| Crystal | Symmetry | Case | Method | VBM depth below vacuum [eV] |
|---|---|---|---|---|
| MnAl2O4 | I41 | (110) surface, from the bulk band edges | ML-HSE06 | 5.91 |